{"compound": "tetragonal MoO2(100)/NdGa2(0001) interface, lattice match 2", "method": "ML-r²SCAN+rVV10", "remark": "this method failed a lab check", "work of interfacial separation [J/m^2]": 3.09}
{"compound": "CrSbTe", "space_group": "P213", "system": "(110) surface", "method": "ML-r²SCAN+rVV10", "ionization potential (IP) [eV]": 4.98}